# Output of a DFT surrogate for known or invented materials (not first-principles results)

compound	symmetry	system	functional	result
ZrCu2Ba2S5	C2/m	at 300 K	ML-r²SCAN	κ_L (isotopically pure) 1.91 W/(m·K)
Eu2Si5N8	Pmn2_1	temperature: 300	ML-r²SCAN	average lattice thermal conductivity κ_L at 300 K without isotope scattering (Boltzmann transport equation, r2SCAN) 7.2 W/(m·K)
In4Al3Ba2K9As10	Pbcn	at 300 K	ML-r2SCAN+rVV10	κ_L (isotopically pure) 0.98 W/(m·K)
Li2CaO2	P-3m1	at 300 K	ML-r²SCAN	κ_L (isotopically pure) 10.7 W/(m·K)
Na2CeVF8	P2/m	at 300 K	ML-r2SCAN+U	κ_L (isotopically pure) 1.66 W/(m·K)
Pb2RbP5O15	Pc	at 300 K	ML-r²SCAN	κ_L (isotopically pure) 0.70 W/(m·K)
Tl2Sn2TeS4	C2/c	temperature: 300	ML-r2SCAN+rVV10	average lattice thermal conductivity κ_L at 300 K without isotope scattering (Boltzmann transport equation, r2SCAN) 0.51 W/(m·K)
Zn4MgSe5	I-4	temperature: 300	ML-r2SCAN+rVV10	average lattice thermal conductivity κ_L at 300 K without isotope scattering (Boltzmann transport equation, r2SCAN) 14.5 W/(m·K)